# Approximate values from a learned model for materials that may not exist

Y<sub>3</sub>CuSnO<sub>7</sub> (R-3m) (at T = 300 K) was studied in ML-r2SCAN meta-GGA, where its lattice thermal conductivity without isotope scattering equals 4.6 W/m-K.